Approximate values: calculated results with some random noise added.

The approximate HSE06 prediction for the pairing energy (isolated defects minus complex) for neutral defects of the tin-silicon pair (Sn_Zn–Si_Zn) in zinc oxide (ZnO) is 0.54 eV.
With approximate r2SCAN, the migration energy barrier along the [0 1 0] direction for migration of the hafnium interstitial in θ-alumina (q = +2) (remark: r2SCAN's barrier changed by +0.30 eV from the smaller supercell to the larger, so it may not be converged in the cell's size) is 3.14 eV.
Turning to the Ge/Si(111) heterostructure with an interfacial Ge or Si atom replaced by C (0.65×10¹⁴ cm⁻²), the approximate r2SCAN impurity energy at the interface relative to the Si interior amounts to -0.11 eV.
Approximate HSE06 | the copper interstitial at the interface between AlN and the GaN(0001) substrate (2.85×10¹⁴ cm⁻²) | interface segregation energy with respect to a bulk-like site in AlN | about -0.54 eV
